- CuO3Si (space group Pmc21, No. 26): ML-r2SCAN+U electron density of states mass 14.9 m_e
- TbHf2O5 (space group P42212): ML-r2SCAN+U electron density of states mass 1.97 m_e
- AgTaCrO6 (space group P-1): ML-DFT (r2SCAN) electron density of states mass 6.4 m_e
- K2PuSe6Y2 (space group C2/c, No. 15): ML-r2SCAN+rVV10 electron density of states mass 10.5 m_e
- Br2H12Hg7 (space group P-6, No. 174): ML-DFT (r2SCAN) electron density of states mass 0.82 m_e
- C16H38Br4O4 (space group P-1, No. 2): ML-r2SCAN+rVV10 electron density of states mass 3.9 m_e
- AlCoO3 (space group R32, No. 155): ML-r2SCAN+U electron density of states mass 6.5 m_e
- C30H10Nd4O26 (space group P-1, No. 2): ML-r2SCAN+rVV10 electron density of states mass 8.4 m_e
- AsBi2Mg4Rb (space group P4/mmm, No. 123): ML-r2SCAN+rVV10 electron density of states mass 0.27 m_e
- GaPbBr4F17 (space group P-1): ML-r2SCAN+rVV10 electron density of states mass 4.9 m_e
- Ga2H2I7LaLi (space group P21/c, No. 14): ML-r2SCAN+rVV10 electron density of states mass 5.3 m_e
- CuHO4Rh2 (space group P21/m, No. 11): ML-DFT (r2SCAN) electron density of states mass 3.5 m_e